# Approximate values from a learned model for materials that may not exist (not calculations)

formula, space group, functional, hole mass [m_e]
RbLi₂(OH)₃, "P2₁/m, no. 11", ML-r2SCAN meta-GGA, 6
K2PbUTe4, P2/m, ML-r²SCAN+rVV10, 1.3
YTl₂Rh₉O₁₈, "C2/m, no. 12", ML-r²SCAN+U, 5
RuO₃Cl₈, "P1̄, no. 2", ML-r²SCAN+rVV10, 7